- rhombohedral RaZrN₂ in R3̄m: ML-r²SCAN+rVV10 bulk modulus 142 GPa
- monoclinic Nb₃V₂Te₄ in C2/m: ML-r²SCAN+D4 bulk modulus 59 GPa
- tetragonal AgIn₂Ga₉ in P4/mmm: ML-DFT-r2SCAN bulk modulus 56 GPa
- orthorhombic Mg₇Ge₂Bi₂ in Cmmm: ML-DFT-r2SCAN bulk modulus 46 GPa
- cubic Ti₆Ga₂CN in Fm3̄m: ML-DFT-r2SCAN bulk modulus 166 GPa
- monoclinic ZnSrO₂ in C2/m: ML-r²SCAN+U bulk modulus 87 GPa
- monoclinic Mn₁₂P₁₆PdRh₃ in Pm: ML-DFT-r2SCAN bulk modulus 105 GPa
- hexagonal Ce₂Mg₆Si₃ in P6̄2m: ML-DFT-r2SCAN bulk modulus 56 GPa
- monoclinic La₄CuP₄O in C2/m: ML-r²SCAN+rVV10 bulk modulus 81 GPa
- orthorhombic AcAgO₃ in Pnma: ML-DFT-r2SCAN bulk modulus 99 GPa
- cubic ordered Hf₀.₅Ti₀.₅Os in Fm3̄m: ML-r²SCAN+rVV10 bulk modulus 255 GPa
- rhombohedral NdCr₁₉O₄₈ in R3: ML-r²SCAN+U bulk modulus 32 GPa